# Approximate values from a learned model for real and hypothetical materials

When ruthenium aluminide (110)/lanthanum scandate (010) is calculated with ML-r2SCAN+rVV10 (remark: this method failed a lab check), the wetting angle is 117 °.
When cadmium(0001)/lanthanum phosphate (010) is calculated with ML-r2SCAN+rVV10 (remark: this method failed a lab check), the wetting angle is 97 °.
When strontium(111)/Sr-terminated SrVO3(001) is calculated with ML-r2SCAN+rVV10 (remark: this method failed a lab check), the wetting angle is 3 °.
We ran ML-r2SCAN+rVV10 on CuZn(110)/tantalum disilicide (10−11) (remark: this method failed a lab check) and found that its wetting angle is 38 °.
We ran ML-r2SCAN+rVV10 on iridium(111)/V-terminated SrVO3(001) (remark: this method failed a lab check) and found that its wetting angle is 115 °.
We ran ML-r2SCAN+rVV10 on CuPd(110)/B-terminated ditungsten boride (001) (remark: this method failed a lab check) and found that its wetting angle is 16 °.
We ran ML-r2SCAN+rVV10 on CuZn(110)/magnesium titanate (0001) (remark: this method failed a lab check) and found that its wetting angle is 119 °.
When gold(111)/Ta-terminated Ta2AlC(0001) is calculated with ML-r2SCAN+rVV10 (remark: this method failed a lab check), the wetting angle is 0 °.
When antimony(0001)/barium tungstate (001) is calculated with ML-r2SCAN+rVV10 (remark: this method failed a lab check), the wetting angle is 96 °.
We ran ML-r2SCAN+rVV10 on antimony(0001)/anatase-structured titanium dioxide (101) (remark: this method failed a lab check) and found that its wetting angle is 87 °.
When Pt(111) on TaN-ended TaN(11−21) (ε-TaN structure) is calculated with ML-r2SCAN+rVV10 (remark: this method failed a lab check), the wetting angle is 22 °.
We ran ML-r2SCAN+rVV10 on cobalt(0001)/TiAl-terminated Ti3AlC(001) (remark: this method failed a lab check) and found that its wetting angle is 64 °.
When Zn(0001) on AlPO4(10−12) (berlinite structure) is calculated with ML-r2SCAN+rVV10 (remark: this method failed a lab check), the wetting angle is 122 °.
When Bi(0001) on Ti-ended Ti2AlC(0001) (211 MAX structure) is calculated with ML-r2SCAN+rVV10 (remark: this method failed a lab check), the wetting angle is 0 °.
We ran ML-r2SCAN+rVV10 on Nb(110) on Mo-ended MoC(0001) (tungsten carbide structure) (remark: this method failed a lab check) and found that its wetting angle is 15 °.
When potassium(110)/zirconium nitride (110) is calculated with ML-r2SCAN+rVV10 (remark: this method failed a lab check), the wetting angle is 0 °.
When Ir(111) on NbC(110) (rock salt structure) is calculated with ML-r2SCAN+rVV10 (remark: this method failed a lab check), the wetting angle is 48 °.
When gold(111)/lanthanum scandate (001) is calculated with ML-r2SCAN+rVV10 (remark: this method failed a lab check), the wetting angle is 105 °.
When CuZn(110)/Al-terminated Ti2AlN(0001) is calculated with ML-r2SCAN+rVV10 (remark: this method failed a lab check), the wetting angle is 46 °.
We ran ML-r2SCAN+rVV10 on Ti(0001) on MgWO4(−111) (wolframite structure) (remark: this method failed a lab check) and found that its wetting angle is 73 °.
When Pb(111) on Sr-ended SrZrO3(101) (orthorhombic perovskite structure) is calculated with ML-r2SCAN+rVV10 (remark: this method failed a lab check), the wetting angle is 77 °.
We ran ML-r2SCAN+rVV10 on iridium(001)/tantalum disilicide (11−21) (remark: this method failed a lab check) and found that its wetting angle is 53 °.
We ran ML-r2SCAN+rVV10 on zinc(0001)/B-terminated titanium diboride (0001) (remark: this method failed a lab check) and found that its wetting angle is 0 °.
When tungsten(110)/lanthanum indate (100) is calculated with ML-r2SCAN+rVV10 (remark: this method failed a lab check), the wetting angle is 108 °.